Surrogate-model predictions

a film of cubic ScAl₃(100) on trirutile ZnSb₂O₆(100) was studied in ML-predicted r2SCAN+rVV10 (remark: this method failed a lab check: work of separation), where its work per unit area to separate the interface into two free surfaces equals 3.58 J m-2.